| Compound | Space group | System | Theory | Remark | Result |
|---|---|---|---|---|---|
| CaY4Zn5 | #123 | - | ML-r²SCAN | - | product of resistivity and electron mean free path along the least favourable axis 22.4 ×10⁻¹⁶ Ω m² |
| CaFeAgGe | #129 | - | ML-r²SCAN | - | density of states at the Fermi level 0.452 per eV per atom |
| Ti2ZnAs2O9 | #121 | - | ML-r²SCAN | - | magnetic moment 0.000 μB per atom |
| Ra2SrSi6O12N2 | #147 | - | ML-HSE | - | clamped-ion polarisability 29.9 Å³ per formula unit |
| MgCo4Al3 | #51 | - | ML-r²SCAN | - | imaginary part of the dielectric constant due to interband transitions at 0.5 eV 35.1 |
| NaNi2Ge3RuO12 | #121 | - | ML-r²SCAN+U | - | crystallographic density Dx 5.46 g/cm^3 |
| Cd2Si2SbAs3 | #5 | V_As, growth conditions giving the lowest defect formation energy | ML-r²SCAN with HSE06 band edges | further charges may be stable | defect formation energy at the valence band maximum (q = -1) 2.47 eV |
| HgUO4 | #65 | - | ML-r²SCAN | - | highest infrared-active longitudinal optical mode frequency 814 cm^-1 |